Machine-learning estimates, not calculations

surrogate r²SCAN+rVV10 predicts that PdCoO2 (01-12) on ZnCN2 (110) (remark: this method failed a lab check: work of separation) has a work of separation of 1.08 J/m2.
surrogate r²SCAN+rVV10 gives WSi2 (110) on K3Bi (0001) (remark: this method failed a lab check: work of separation) a work of separation of 0.85 J/m2.
surrogate r²SCAN+rVV10 gives ScNbO4 (110) on Ar (100) a work of separation of 0.16 J/m2.
surrogate r²SCAN+rVV10 predicts that MgV2O6 (10-1) on CaAgAs (10-10) has a work of separation of 1.14 J/m2.
surrogate r²SCAN+rVV10 predicts that WSi2 (110) on TiRe (110) has a work of separation of 5.31 J/m2.
surrogate r²SCAN+rVV10 gives I4/mmm NbGa3(101) on Cmc21 WP2(010) a work of separation of 2.75 J/m2.
surrogate r²SCAN+rVV10 gives PdCoO2 (0001) on In (101) a work of separation of 3.67 J/m2.
surrogate r²SCAN+rVV10 predicts that Pm-3m ThRh3(100) on I4/mmm ZrAl3(001) has a work of separation of 6.7 J/m2.